Formula; Space group; System; Method; Remark; Result
LaScO3/LaGaO3 on BiSc0.75Lu0.25O3(001); -; -; an ML model of a dielectric-dependent hybrid + SOC; this method failed a lab check; electron barrier from the first layer into the second -0.82 eV
Co alloyed with K (T = 900 K); -; -; ML-r2SCAN meta-GGA; -; free energy of segregation to grain boundaries -1.84 eV
melt-quenched amorphous SiC₀.₁₇₅N₀.₄₁₃ (ρ = 2.551 g/cm³); -; -; ML-r²SCAN+rVV10; a learned potential made the glass; Young's modulus 171 GPa
Ca2CoAlO5; P21/c; -; ML-r²SCAN+U; without LO-TO splitting; highest zone-center phonon frequency 823 cm-1
rhombohedral Sb₂Mo₂Cr₃; R-3m; -; ML-r2SCAN meta-GGA; -; plasma frequency 2.46 eV
monoclinic BiNb₃Sb₂Se₁₂; Pm; -; ML-r²SCAN+rVV10; -; bulk modulus 31.2 GPa
melt-quenched amorphous Ti-Si-Al-O (cation ratio Ti:Si:Al = 37:33:30); -; -; ML-HSE06 hybrid DFT; a learned potential made the glass; estimated gap with tail states 4.32 eV
monoclinic indium chromium oxide (In₂Cr₂O₇); C2/m; V_O× center, O-rich growth conditions; ML-r²SCAN+U; -; formation energy 3.48 eV
Li4CuGa3; P-4m2; -; ML-r2SCAN meta-GGA; -; plasma frequency 6.63 eV
CeRuPd4; Cmmm; -; ML-r2SCAN meta-GGA; -; estimated band gap 0.00 eV
crystalline Ta₃Be deposited on Al₂O₃; -; -; ML-r2SCAN meta-GGA; "a learned potential made the glass; this method failed a lab check"; effective work function 3.92 eV
melt-quenched amorphous silver-arsenic-selenium (12 at.% Ag, 18 at.% As and 70 at.% Se); -; -; ML-r²SCAN+rVV10; a learned potential made the glass; Young's modulus 19.9 GPa